ML-r²SCAN+D3 predicts that melt-quenched amorphous Se-Si (45 at.% Si, balance Se) (remark: a learned potential made the glass) has a formation energy per atom (ΔEf) of -0.30 eV atom⁻¹.
ML-DD-RSH-CAM gives a S_i center in Sc2Te2S (P-1, No. 2) (remark: further charges may be stable) a (+/0) donor level above the valence band of 0.01 eV.
ML-DD-r²SCANH gives Te2SeF6 (Cm, No. 8) a predicted band gap Eg of 5.22 eV.
ML-DFT-r2SCAN predicts that a (001)-oriented surface of SrAs2O6 (P212121, No. 19) (from the bulk band edges) has an E_vac − E_VBM of 7.83 eV.